Q: What does an ML model of the study of adsorption in HSE06+D4 (starting from r2SCAN's structures) give for the (11-22) hexagonal Mn2In3SnRh6Pb8 surface [P-6m2, no. 187]?
A: The HSE06+D4 adsorption energy of hydrogen is -0.46 eV.